Surrogate-model predictions for known or invented materials

Calculations on glaserite-type Rb3YV2O8 with ML-r2SCAN yield a m*_DOS (electrons) of 2.8 m_e.
Calculations on the (010) surface plane of Ca2YNbO6 (space group P21/c, #14) with ML-r2SCAN yield an average surface stress (fxx + fyy)/2 (positive in tension) of 0.64 N/m.